Estimates for ideal, clean interfaces

Ta<sub>2</sub>AlC(0001) [P6<sub>3</sub>/mmc] deposited on SrSe(100) [Fm-3m] was studied in ML-r²SCAN+rVV10 (remark: this method failed a lab check: work of separation), where its work of separation equals 1.24 J/m².
Ca(001) on HfGeO4(112) (scheelite structure) was studied in ML-r²SCAN+rVV10 (remark: this method failed a lab check: a work of adhesion's change between two substrates), where its work of separation equals 2.72 J/m².